A fitted model's guesses for materials that may not exist (not simulated directly)

- monoclinic LiCa$_{4}$F$_{10}$ (space group #6): ML-DFT-r2SCAN m*$_{DOS}$,h 8.1 mₑ
- tetragonal Ra$_{3}$In$_{2}$S$_{6}$ (space group #139): ML-DFT-r2SCAN m*$_{DOS}$,h 2.47 mₑ
- trigonal Sr$_{2}$ZnCoO$_{4}$ (space group #152): ML-r2SCAN+rVV10 m*$_{DOS}$,h 13.3 mₑ
- monoclinic Sc$_{2}$GaN$_{3}$ (space group #15): ML-DFT-r2SCAN m*$_{DOS}$,h 0.88 mₑ
- BeCd2HgSe6 (space group Cm): ML-r2SCAN+rVV10 m*$_{DOS}$,h 1.61 mₑ
- cubic Fr$_{2}$CsSbBr$_{6}$ (space group #225): ML-r2SCAN+rVV10 m*$_{DOS}$,h 8.6 mₑ
- CaB2TeO6 (space group R-3): ML-DFT-r2SCAN m*$_{DOS}$,h 10.5 mₑ
- monoclinic Ba$_{5}$Ta$_{2}$O$_{9}$(O$_{2}$) (space group #15): ML-DFT-r2SCAN m*$_{DOS}$,h 6.2 mₑ
- monoclinic BaLaReN$_{4}$ (space group #11): ML-DFT-r2SCAN m*$_{DOS}$,h 8.6 mₑ
- monoclinic Tl$_{2}$PtBr$_{4}$F$_{2}$ (space group #12): ML-r2SCAN+rVV10 m*$_{DOS}$,h 2.30 mₑ
- orthorhombic Ca$_{2}$WO$_{5}$ (space group #62): ML-DFT-r2SCAN m*$_{DOS}$,h 6.5 mₑ
- LiSn3TiO8 (space group C2/m): ML-r2SCAN+U m*$_{DOS}$,h 6.7 mₑ
- monoclinic Rb$_{3}$GdF$_{6}$ (space group #14): ML-DFT-r2SCAN m*$_{DOS}$,h 21.4 mₑ
- monoclinic K$_{4}$CoCrO$_{6}$ (space group #5): ML-r2SCAN+U m*$_{DOS}$,h 8.8 mₑ
- triclinic ReBr$_{2}$ (space group #2): ML-r2SCAN+rVV10 m*$_{DOS}$,h 7.7 mₑ
- rhombohedral FeZr$_{2}$(PO$_{4}$)$_{3}$ (space group #167): ML-r2SCAN+U m*$_{DOS}$,h 6.4 mₑ
- orthorhombic Ac$_{2}$(I$_{2}$O$_{6}$)(IO$_{3}$)$_{4}$ (space group #65): ML-DFT-r2SCAN m*$_{DOS}$,h 5.2 mₑ
- monoclinic Gd$_{9}$V$_{2}$SiS$_{6}$N$_{3}$O$_{7}$ (space group #12): ML-DFT-r2SCAN m*$_{DOS}$,h 8.6 mₑ
- hexagonal KSi$_{2}$V$_{3}$O$_{9}$ (space group #194): ML-r2SCAN+U m*$_{DOS}$,h 12.3 mₑ
- cubic Cs$_{2}$NaLuI$_{6}$ (space group #225): ML-r2SCAN+rVV10 m*$_{DOS}$,h 4.8 mₑ
- USe2I2 (space group P21/m, No. 11): ML-r2SCAN+rVV10 m*$_{DOS}$,h 10.7 mₑ
- monoclinic Sc$_{4}$FeTeO$_{6}$ (space group #5): ML-r2SCAN+U m*$_{DOS}$,h 10.8 mₑ
- Ba14H17N3O2 (space group P-1): ML-r2SCAN+rVV10 m*$_{DOS}$,h 4.3 mₑ
- C7H8CuBiP2O2 (space group P-1): ML-r2SCAN+rVV10 m*$_{DOS}$,h 4.1 mₑ
- monoclinic SrYBS$_{4}$ (space group #11): ML-DFT-r2SCAN m*$_{DOS}$,h 1.33 mₑ
- BaBe(TeO3)Cl2 (space group Pnma): ML-DFT-r2SCAN m*$_{DOS}$,h 9.0 mₑ
- rhombohedral NaLaSe$_{2}$ (space group #166): ML-DFT-r2SCAN m*$_{DOS}$,h 3.66 mₑ
- orthorhombic Ti$_{3}$Sn$_{2}$O$_{10}$ (space group #60): ML-DFT-r2SCAN m*$_{DOS}$,h 2.68 mₑ
- CuWO4 (space group Cmcm): ML-DFT-r2SCAN m*$_{DOS}$,h 6.5 mₑ
- trigonal PtCS (space group #163): ML-DFT-r2SCAN m*$_{DOS}$,h 2.37 mₑ
- triclinic NaMn$_{3}$GeO$_{8}$ (space group #1): ML-r2SCAN+U m*$_{DOS}$,h 5.2 mₑ
- cubic Ba$_{3}$Zn$_{5}$Al$_{2}$O$_{11}$ (space group #216): ML-DFT-r2SCAN m*$_{DOS}$,h 10.7 mₑ